- YHfSbO6 in P312: ML-r²SCAN shifted to the HSE06 gap refractive index in the long-wavelength limit 1.91
- Zr9SnO20 in C2/m: ML-r²SCAN shifted to the HSE06 gap refractive index in the long-wavelength limit 2.10
- Sr4Al2SiGeN2 in Cc: ML-r²SCAN+rVV10 shifted to the HSE06 gap refractive index in the long-wavelength limit 3.25
- SrTeO3·H2O in P21/c: ML-r²SCAN+rVV10 shifted to the HSE06 gap refractive index in the long-wavelength limit 1.80